Rough figures, taken from calculations and perturbed at random.

Here the Eb for neutral defects (energy cost of separating the pair) for a complex of carbon substituting for sulfur and chlorine substituting for sulfur (CS–ClS) in molybdenite (molybdenum disulfide) (#194) is given by approximate HSE06 hybrid DFT as 1.24 eV.
Within the approximate HSE06 hybrid DFT approximation, the Eb for neutral defects (energy cost of separating the pair) for F on O's site next to N on O's site in alpha-quartz GeO2 (P3121) (remark: F_O–N_O(0) has rearranged away from the named sites) takes the value 4.2 eV.
The approximate HSE06 hybrid DFT value of the Eb for neutral defects (energy cost of separating the pair) for a complex of magnesium substituting for gallium and silicon substituting for gallium (MgGa–SiGa) in wurtzite gallium nitride is 3.41 eV.
With the approximate HSE06 hybrid DFT functional, the Eb for neutral defects (energy cost of separating the pair) for a complex of cadmium substituting for indium and zinc substituting for indium (CdIn–ZnIn) in zinc-blende indium phosphide (remark: the host may rearrange around Cd_In–Zn_In(0)) works out to about 0.42 eV.
